Estimates, from a fitted model

Columns: ML-estimated band gap [electron-volts]; ML-estimated zero-frequency dielectric constant
Ba0.12Sr1.88ZnWO6 3.65 24
P₃S₂O₉ 6.26 5.2
potassium hexabromohafnate 3.90 8
Ag0.19Na0.81SbSe2 1.33 39
Cs2P2S6 [Immm] 3.03 6.8
Na₂CaGeS₄ 3.74 11
RbY(TeS₃)₂ 1.88 14
Mg₀.₉Ni₀.₁F₂ [P4₂/mnm, No. 136] 7.91 5.2
K₀.₉Na₀.₁InSi₂O₆ 5.34 7.3
LiI₀.₉₈Ta₀.₀₂ 5.24 14
KCo₀.₈Ni₀.₂F₃ [Pm3̄m, No. 221] 4.44 6.8
HGdMgWO₆ 4.11 15
Ge₀.₁₆TePb₀.₈₄ 0.30 350
Sn₀.₃Si₀.₇Se₂ 1.97 9
GaAs₀.₉₅N₀.₀₅ 1.21 13
La₀.₉₇Gd₃In₀.₀₃S₆ 2.17 20
LiCd₀.₉₉Be₀.₀₁P 1.34 16
Ge₀.₃₅Sn₀.₆₅S 1.29 26
CsTeI₂Br 1.51 10
HgCr₀.₈In₁.₂S₄ 1.49 19
sodium hexachlorotitanate(IV) 2.60 7.8
Cs₂AgBiBr₅.₉₁I₀.₀₉ 2.16 13
WSe₁.₇₉O₀.₂₁ 1.50 13
Na₃CdBi₀.₀₈Se₄Sb₀.₉₂ 1.96 15
K2H4OsGa0.4O5.6 1.52 7.5
K₂NbAgSe₄ 2.15 8
ZnW0.03Mo0.97O4 3.69 9
Er3Mg0.5Si0.9Sn0.1S7 2.63 15
BaP2S6 3.56 8
Mn₂TeWO₇ 3.14 16
KNdSeS 3.23 11
Be₃Y₂Si₆O₁₈ 8.26 6.7